Neural-network predictions:

1. ZnTe/MgS interface grown on Si$_{0.25}$Ge$_{0.75}$(001): ML-HSE06 + spin-orbit coupling (remark: this method failed a lab check) conduction band offset (MgS relative to ZnTe) -0.10 eV
2. InAsP (P content 37.5%)/GaSb interface grown on AlAs$_{0.25}$Sb$_{0.75}$(001): ML-HSE06 + spin-orbit coupling (remark: this method failed a lab check) conduction band offset (GaSb relative to InAs$_{0.625}$P$_{0.375}$) 0.77 eV
3. Al$_{0.0625}$Ga$_{0.9375}$As$_{0.4375}$P$_{0.5625}$/GaAsP (P content 12.5%) interface grown on GaAs(110): ML-HSE06 + spin-orbit coupling (remark: this method failed a lab check) conduction band offset (GaAs$_{0.875}$P$_{0.125}$ relative to Al$_{0.0625}$Ga$_{0.9375}$As$_{0.4375}$P$_{0.5625}$) -0.17 eV
4. GeSn (Sn content 12.5%)/MgS interface grown on Si$_{0.59}$Ge$_{0.41}$(001): ML-HSE06 + spin-orbit coupling (remark: this method failed a lab check) conduction band offset (MgS relative to Ge$_{0.875}$Sn$_{0.125}$) 0.61 eV
5. InAlAs (In content 62.5%)/Hg$_{0.1875}$Zn$_{0.8125}$Se$_{0.25}$Te$_{0.75}$ interface grown on InAs(110): ML-HSE06 + spin-orbit coupling (remark: this method failed a lab check) conduction band offset (Hg$_{0.1875}$Zn$_{0.8125}$Se$_{0.25}$Te$_{0.75}$ relative to In$_{0.625}$Al$_{0.375}$As) 0.52 eV
6. ZnTe/AlAs0.8125P0.1875 on InP(110): ML-HSE06 + spin-orbit coupling (remark: this method failed a lab check) conduction band offset (AlAs$_{0.8125}$P$_{0.1875}$ relative to ZnTe) -0.64 eV
7. InGaP (In content 93.75%)/In$_{0.625}$Al$_{0.375}$As$_{0.875}$P$_{0.125}$ interface grown on AlP(001): ML-HSE06 + spin-orbit coupling (remark: this method failed a lab check) conduction band offset (In$_{0.625}$Al$_{0.375}$As$_{0.875}$P$_{0.125}$ relative to In$_{0.9375}$Ga$_{0.0625}$P) 0.04 eV
8. In0.1875Al0.8125As/Zn0.5Cd0.5Se on InP(110): ML-HSE06 + spin-orbit coupling (remark: this method failed a lab check) conduction band offset (Zn$_{0.5}$Cd$_{0.5}$Se relative to In$_{0.1875}$Al$_{0.8125}$As) -0.70 eV
9. AlAsP (P content 50%)/GaSb interface grown on GaAs(001): ML-HSE06 + spin-orbit coupling (remark: this method failed a lab check) conduction band offset (GaSb relative to AlAs$_{0.5}$P$_{0.5}$) 0.32 eV
10. InGaAs (In content 87.5%)/Al$_{0.6875}$Ga$_{0.3125}$As$_{0.375}$Sb$_{0.625}$ interface grown on GaAs(001): ML-HSE06 + spin-orbit coupling (remark: this method failed a lab check) conduction band offset (Al$_{0.6875}$Ga$_{0.3125}$As$_{0.375}$Sb$_{0.625}$ relative to In$_{0.875}$Ga$_{0.125}$As) 0.75 eV
11. HgCdSe (Hg content 43.75%)/Hg$_{0.125}$Mg$_{0.875}$S$_{0.6875}$Te$_{0.3125}$ interface grown on AlAs$_{0.875}$P$_{0.125}$(001): ML-HSE06 + spin-orbit coupling (remark: this method failed a lab check) conduction band offset (Hg$_{0.125}$Mg$_{0.875}$S$_{0.6875}$Te$_{0.3125}$ relative to Hg$_{0.4375}$Cd$_{0.5625}$Se) 1.35 eV
12. AlGaAs (Al content 50%)/AlGaAs (Al content 18.75%) interface grown on InAs(001): ML-HSE06 + spin-orbit coupling (remark: this method failed a lab check) conduction band offset (Al$_{0.1875}$Ga$_{0.8125}$As relative to Al$_{0.5}$Ga$_{0.5}$As) -0.31 eV